Estimated by a model fitted to DFT

According to ML-HSE06, Ge on Zr's site next to interstitial K in monoclinic ZrO2 has a binding energy (positive if they attract) (Ge_Zr(-2) + K_i(+1) → Ge_Zr–K_i(-1)) of 0.87 eV. At the ML-HSE06 level, Ge on In's site next to Nb on In's site in bixbyite In2O3 in Ia-3 shows a charge-neutral pair binding energy of -0.48 eV. According to surrogate HSE06, the 1NN complex of Sc on the Ga sublattice with one Hf atom in place of a host Ga atom in wurtzite GaN has a binding energy (positive if they attract) (between neutral defects) of 0.1 eV. At the estimated HSE06 level, interstitial Cr next to a single F interstitial in monoclinic HfO2 shows a binding energy evaluated at mid-gap of 0.79 eV.